monoclinic Li2 Mn1 Np2 Se6 in C2/m | ML-r²SCAN+rVV10 | electron effective mass 7.9 electron masses
Cd(0001) on Nb2C(01−11) (anti-CdI2 structure) | ML-r²SCAN+rVV10 (remark: this method failed a lab check) | work of separation 2.10 J/m²
orthorhombic Ag1 O2 Rh1 in Pmna | ML-r2SCAN | electron effective mass 0.59 electron masses
a-W16.9Zn16.2O66.9 | ML-r²SCAN+rVV10 (remark: a learned potential made the glass) | density 5.90 g/cm³
monoclinic F6 Ge1 Mn1 Sc1 in Cc | ML-r²SCAN+U | electron effective mass 4.5 electron masses
I41/a BaWO4(001) on P42/n Ag4SiO4(101) | ML-r²SCAN+rVV10 with HSE06 band edges | valence offset (film less substrate) -2.04 eV
orthorhombic Ba1 La4 O1 Ta1 in Cmcm | ML-r²SCAN+rVV10 | plasma frequency 2.21 eV
Mo3Lu/a-Al2O3 interface | ML-r2SCAN (remark: a learned potential made the glass; this method failed a lab check) | effective work function 3.57 eV
Ir in Fm-3m, (100) surface | an ML model of the study of adsorption in HSE06 (starting from r²SCAN's structures) | adsorption energy of N by HSE06 -0.24 eV
a-Y18.2Hf12Ge6.2O63.6 | ML-r2SCAN (remark: a learned potential made the glass) | static dielectric constant 17.1
β-AlGaO3/β-AlxIn1−xGaO3 (x = 0.75) on a (001) β-AlIn0.25Ga0.75O3 substrate | an ML model of a dielectric-dependent hybrid + SOC (remark: this method failed a lab check) | hole barrier from the first layer into the second -0.09 eV
amorphous Ge59Te22Ba15Li4 oxide | ML-r²SCAN+rVV10 (remark: a learned potential made the glass) | Young's modulus 50.0 GPa